## melt-quenched amorphous Si–Y–Al–O–N (20.2 at.% Si, 19.3 at.% Y, 1.6 at.% Al, 33 at.% O and 25.9 at.% N)
ML-r²SCAN+rVV10 results
remark: a learned potential made the glass
energy of formation from the elements: -2.55 eV/atom

## monoclinic W2RbO6F (P21)
ML-DFT (r2SCAN) results
effective mass of holes: 3.9 m_0